Surrogate-model predictions

4H-SiC in P63mc, As_Si-Sc_C complex | ML-predicted HSE06 | complex binding energy for total charge +1 0.86 eV
monoclinic HfO2 in P21/c, Sr_Hf substitutional defect and B occupying one Hf site on neighbouring sites | ML-HSE06 | binding energy of the -1 complex 2.15 eV